{"compound": "a-Hf18Te47S35", "method": "ML-r²SCAN with HSE06's shift", "remark": "a learned potential made the glass; this method failed a lab check", "predicted Tauc-plot optical bandgap [eV]": 1.01}
{"compound": "a-Ge19Se40Te41", "method": "ML-r²SCAN with HSE06's shift", "remark": "a learned potential made the glass; this method failed a lab check", "predicted Tauc-plot optical bandgap [eV]": 0.98}
{"compound": "amorphous 42.9Ta2O5-45.7TeO2-11.4ZrO2 (mol%)", "method": "ML-r²SCAN with HSE06's shift", "remark": "a learned potential made the glass; this method failed a lab check", "predicted Tauc-plot optical bandgap [eV]": 4.17}
{"compound": "a-As5Sb7Te88", "method": "ML-r²SCAN with HSE06's shift", "remark": "a learned potential made the glass; this method failed a lab check", "predicted Tauc-plot optical bandgap [eV]": 0.48}
{"compound": "a-As22Sb27Te51", "method": "ML-r²SCAN with HSE06's shift", "remark": "a learned potential made the glass; this method failed a lab check", "predicted Tauc-plot optical bandgap [eV]": 0.63}
{"compound": "a-In34Sn23Te43", "method": "ML-r²SCAN with HSE06's shift", "remark": "a learned potential made the glass; this method failed a lab check", "predicted Tauc-plot optical bandgap [eV]": 0.35}
{"compound": "a-Sb18Sn10Ge2Se70", "method": "ML-r²SCAN with HSE06's shift", "remark": "a learned potential made the glass; this method failed a lab check", "predicted Tauc-plot optical bandgap [eV]": 1.22}
{"compound": "amorphous 74.7SiO2-14.9La2O3-10.3GeO2 (mol%)", "method": "ML-r²SCAN with HSE06's shift", "remark": "a learned potential made the glass; this method failed a lab check", "predicted Tauc-plot optical bandgap [eV]": 6.42}
{"compound": "a-S48Mo18Se34", "method": "ML-r²SCAN with HSE06's shift", "remark": "a learned potential made the glass; this method failed a lab check", "predicted Tauc-plot optical bandgap [eV]": 1.71}
{"compound": "amorphous 73SiO2-15ZrO2-12HfO2 (mol%)", "method": "ML-r²SCAN with HSE06's shift", "remark": "a learned potential made the glass; this method failed a lab check", "predicted Tauc-plot optical bandgap [eV]": 5.97}
{"compound": "amorphous 44.6Ta2O5-20.7Y2O3-34.7SiO2 (mol%)", "method": "ML-r²SCAN with HSE06's shift", "remark": "a learned potential made the glass; this method failed a lab check", "predicted Tauc-plot optical bandgap [eV]": 4.97}
{"compound": "amorphous 27.5Ta2O5-25.2Bi2O3-47.3WO3 (mol%)", "method": "ML-r²SCAN with HSE06's shift", "remark": "a learned potential made the glass; this method failed a lab check", "predicted Tauc-plot optical bandgap [eV]": 3.97}
{"compound": "amorphous Mo36Hf30Zr22W12 oxide", "method": "ML-r²SCAN with HSE06's shift", "remark": "a learned potential made the glass; this method failed a lab check", "predicted Tauc-plot optical bandgap [eV]": 4.03}
{"compound": "amorphous 87.6SiO2-12.4Nb2O5 (mol%)", "method": "ML-r²SCAN with HSE06's shift", "remark": "a learned potential made the glass; this method failed a lab check", "predicted Tauc-plot optical bandgap [eV]": 4.97}
{"compound": "a-Ge56S44", "method": "ML-r²SCAN with HSE06's shift", "remark": "a learned potential made the glass; this method failed a lab check", "predicted Tauc-plot optical bandgap [eV]": 0.68}
{"compound": "amorphous Hf59Ti26Zr15 oxide", "method": "ML-r²SCAN with HSE06's shift", "remark": "a learned potential made the glass; this method failed a lab check", "predicted Tauc-plot optical bandgap [eV]": 4.33}
{"compound": "a-La0.68Hf0.22Zr0.1O1.146N0.342", "method": "ML-r²SCAN with HSE06's shift", "remark": "a learned potential made the glass; this method failed a lab check", "predicted Tauc-plot optical bandgap [eV]": 3.41}
{"compound": "amorphous Ge8S77Se15", "method": "ML-r²SCAN with HSE06's shift", "remark": "a learned potential made the glass; this method failed a lab check", "predicted Tauc-plot optical bandgap [eV]": 2.23}
{"compound": "amorphous Si81Zn12W7 oxide", "method": "ML-r²SCAN with HSE06's shift", "remark": "a learned potential made the glass; this method failed a lab check", "predicted Tauc-plot optical bandgap [eV]": 5.16}
{"compound": "amorphous Si68Pt17Zr15 oxynitride with 54% N", "method": "ML-r²SCAN with HSE06's shift", "remark": "a learned potential made the glass; this method failed a lab check", "predicted Tauc-plot optical bandgap [eV]": 3.46}
{"compound": "a-P20Ge7Te45Sb28", "method": "ML-r²SCAN with HSE06's shift", "remark": "a learned potential made the glass; this method failed a lab check", "predicted Tauc-plot optical bandgap [eV]": 0.56}
{"compound": "amorphous Zr21Se45Te34", "method": "ML-r²SCAN with HSE06's shift", "remark": "a learned potential made the glass; this method failed a lab check", "predicted Tauc-plot optical bandgap [eV]": 1.06}
{"compound": "amorphous Si53Mg47 oxynitride with 40% N", "method": "ML-r²SCAN with HSE06's shift", "remark": "a learned potential made the glass; this method failed a lab check", "predicted Tauc-plot optical bandgap [eV]": 4.85}
{"compound": "amorphous La90Hf10 oxynitride with 44% N", "method": "ML-r²SCAN with HSE06's shift", "remark": "a learned potential made the glass; this method failed a lab check", "predicted Tauc-plot optical bandgap [eV]": 2.77}
{"compound": "amorphous Hf53Zr27Ba20 oxynitride with 30% N", "method": "ML-r²SCAN with HSE06's shift", "remark": "a learned potential made the glass; this method failed a lab check", "predicted Tauc-plot optical bandgap [eV]": 3.53}
{"compound": "amorphous 51.2Al2O3-34.7SiO2-14La2O3 (mol%)", "method": "ML-r²SCAN with HSE06's shift", "remark": "a learned potential made the glass; this method failed a lab check", "predicted Tauc-plot optical bandgap [eV]": 6.45}
{"compound": "amorphous 89TeO2-11BaO (mol%)", "method": "ML-r²SCAN with HSE06's shift", "remark": "a learned potential made the glass; this method failed a lab check", "predicted Tauc-plot optical bandgap [eV]": 3.58}
{"compound": "amorphous 89La2O3-11Nb2O5 (mol%)", "method": "ML-r²SCAN with HSE06's shift", "remark": "a learned potential made the glass; this method failed a lab check", "predicted Tauc-plot optical bandgap [eV]": 4.65}
{"compound": "amorphous Zr52Al35B13 oxide", "method": "ML-r²SCAN with HSE06's shift", "remark": "a learned potential made the glass; this method failed a lab check", "predicted Tauc-plot optical bandgap [eV]": 5.32}
{"compound": "a-Al0.34Sr0.31Hf0.26Si0.09O0.96N0.373", "method": "ML-r²SCAN with HSE06's shift", "remark": "a learned potential made the glass; this method failed a lab check", "predicted Tauc-plot optical bandgap [eV]": 4.10}
{"compound": "a-As20Pb63S17", "method": "ML-r²SCAN with HSE06's shift", "remark": "a learned potential made the glass; this method failed a lab check", "predicted Tauc-plot optical bandgap [eV]": 0.89}
{"compound": "amorphous B72Si16Hf12 oxide", "method": "ML-r²SCAN with HSE06's shift", "remark": "a learned potential made the glass; this method failed a lab check", "predicted Tauc-plot optical bandgap [eV]": 6.74}